| compound | symmetry | case | functional | remark | result |
|---|---|---|---|---|---|
| LaCd(110) with a Sr$_{3}$GeO(010) overlayer | - | - | ML-r2SCAN+rVV10 | this method failed a lab check | work of separation 1.27 J/m² |
| orthorhombic K$_{2}$HoWO$_{4}$(PO$_{4}$) | Ibca, #73 | - | ML-r2SCAN+rVV10 | 4f levels left out | predicted band gap 5.26 eV |
| Ta-Y-Si-O-N glass (cation ratio Ta:Y:Si = 84:10:6, N/(N+O) = 0.34) | - | - | ML-r²SCAN | a learned potential made the glass | static dielectric constant 22.1 |
| orthorhombic Ca$_{4}$Zn$_{2}$Te$_{3}$O$_{15}$ | Cmc2$_{1}$, #36 | - | ML-r²SCAN | - | formation energy -2.03 eV/atom |
| zirconium titanium oxide glass (Zr$_{0.63}$Ti$_{0.37}$O$_{2}$) | - | - | ML-r2SCAN+rVV10 | a learned potential made the glass | density 4.98 g/cm³ |
| trigonal Sr$_{6}$N$_{3}$Br$_{2}$F(0001) surface | P$\bar{3}$m1, #164 | - | ML-r²SCAN | - | surface energy 0.46 J/m2 |
| amorphous Ga13Te87 | - | - | an ML model of a learned potential | - | density 5.62 g/cm³ |
| orthoferrite TbFeO$_{3}$(210) surface | - | - | ML-r2SCAN+rVV10 | - | surface energy 1.64 J/m2 |
| tetragonal LaSc$_{2}$ReBIrOs$_{4}$ | P4/mbm, #127 | - | ML-r2SCAN, quasi-harmonic to first order | - | mean linear thermal expansion at 300 K by r2SCAN 6.5 10⁻⁶/K |
| monoclinic AlF$_{3}$ (aluminium fluoride) | C2/m, #12 | - | ML-r2SCAN+U | - | predicted band gap 7.71 eV |
| a-HfSiO$_{4}$ with a LaTi overlayer, interfacial oxygen 4.5 nm⁻² | - | - | ML-r²SCAN | a learned potential made the glass; this method failed a lab check | effective work function 3.62 eV |
| orthorhombic Cs$_{2}$HgSnS$_{4}$ | Ima2, #46 | temperature: 300 | ML-r2SCAN+rVV10 | - | mean lattice thermal conductivity with one isotope of each element at 300 K by the Boltzmann equation in r2SCAN 0.43 W/(m K) |
| monoclinic Ag$_{2}$CdGeTe$_{3}$Se | Cm, #8 | - | ML-r2SCAN and r2SCAN+rVV10 | - | electronic permittivity 11.2 |
| Sb | Fm-3m | dilute Mn solute | ML-r²SCAN | - | heat of solution from its element 0.09 eV |
| P42/mnm RuO2(101) on I-42d AgGaTe2(101) | - | - | ML-r2SCAN+rVV10 with HSE06 band edges | this method failed a lab check | electron barrier 0.73 eV |
| P42/n Hf3Ge(100) on F-43m BeSe(110) | - | - | ML-r2SCAN+rVV10 | this method failed a lab check | work of separation 1.73 J/m² |